Machine-learning estimates, not calculations

GaAs, vacancy-assisted S on As sites (with V_As) with charge 0, zinc-blende | surrogate r2SCAN | migration barrier 2.55 eV
WSe2, P in interstitial configuration, q = +1, bulk 2H | surrogate r2SCAN | hopping barrier for long-range diffusion 0.95 eV